# Machine-learning estimates for real and hypothetical materials (not calculations)

LaRu₂ (100) on Ta₃B₂ (100)
functional: ML-r²SCAN+rVV10
work function of LaRu₂ minus that of Ta₃B₂: -0.30 eV

CuS (0001) on MnAs (10-11)
functional: ML-r²SCAN+rVV10
work function of CuS minus that of MnAs: 0.18 eV

Pm-3n Mo3Ge(110) on P42/mnm Ti2N(110)
functional: ML-r²SCAN+rVV10
work function of Mo₃Ge minus that of Ti₂N: 0.49 eV

MoP (0001) on BaNbO₃ (100)
functional: ML-r²SCAN+rVV10
work function of MoP minus that of BaNbO₃: 2.02 eV

P63/mmc Mo2GaC(0001) on R-3m PdCoO2(0001), fit 3
functional: ML-r²SCAN+rVV10
work function of Mo₂GaC minus that of PdCoO₂: 0.04 eV

Cu₂SnTe₃ (010) on WC (10-11)
functional: ML-r²SCAN+rVV10
work function of Cu₂SnTe₃ minus that of WC: 0.28 eV

P4/mmm FeNi(101) on P63/mmc Hf(0001)
functional: ML-r²SCAN+rVV10
work function of FeNi minus that of Hf: 0.39 eV

Au (111) on VN (100)
functional: ML-r²SCAN+rVV10
work function of Au minus that of VN: 1.45 eV

Ti₃Al (0001) on Cu (100), lattice match 3
functional: ML-r²SCAN+rVV10
work function of Ti₃Al minus that of Cu: -0.24 eV

ZrAl₃ (101) on DyH₂ (111)
functional: ML-r²SCAN+rVV10
work function of ZrAl₃ minus that of DyH₂: 1.46 eV

P4/mmm CoPt(001) on P63/mmc Ru2B3(10-12)
functional: ML-r²SCAN+rVV10
work function of CoPt minus that of Ru₂B₃: -0.44 eV

TaNi₂ (110) on Pt₆Si₅ (001)
functional: ML-r²SCAN+rVV10
work function of TaNi₂ minus that of Pt₆Si₅: -0.33 eV